Machine-learning estimates, not calculations

We ran estimated HSE06 hybrid DFT on a sulfur–chlorine defect pair (S$_{\mathrm{N}}$–Cl$_{\mathrm{N}}$) in wurtzite GaN and found that its complex binding energy (Cl$_{\mathrm{N}}^{••}$ + S$_{\mathrm{N}}^{•}$ → (Cl$_{\mathrm{N}}$–S$_{\mathrm{N}}$)$^{•••}$, > 0 is attractive) is -0.86 eV. When Si on Hf's site next to interstitial Co in monoclinic HfO2 in P21/c is calculated with surrogate HSE06 hybrid DFT (remark: shallow levels aren't counted), the (0/−) defect level below the bottom of the conduction band is 1.12 eV. When Fe on Zr's site next to Mn on Zr's site in monoclinic ZrO2 in P21/c is calculated with estimated HSE06 hybrid DFT, the complex binding energy (neutral pair from neutral constituents, > 0 is attractive) is 0.27 eV. We ran surrogate HSE06 hybrid DFT on a lithium–chlorine defect pair (Li$_{\mathrm{La}}$–Cl$_{\mathrm{O}}$) in hexagonal La$_{2}$O$_{3}$ in P$\bar{3}$m1 and found that its complex binding energy (Cl$_{\mathrm{O}}^{•}$ + Li$_{\mathrm{La}}^{×}$ → (Cl$_{\mathrm{O}}$–Li$_{\mathrm{La}}$)$^{•}$, > 0 is attractive) is 1.42 eV.